compound; symmetry; functional; λ_dip (reflectance) [nm]
La2PtAu3In4; P-4m2; ML-r²SCAN; 425
Zn4GaAl7; P3m1; ML-r²SCAN; 638
Ca3Ag2Sn; P4/mmm; ML-r²SCAN; 454
Y12Ni6Pd; Im-3; ML-r²SCAN; 579
Au4SnSb3; Imm2; ML-r²SCAN; 528
AlBi4Si8; F-43m; ML-r²SCAN; 560
Hf4Ir3Zn; Fmmm; ML-r²SCAN; 425
ScNi4Au; F-43m; ML-r²SCAN; 415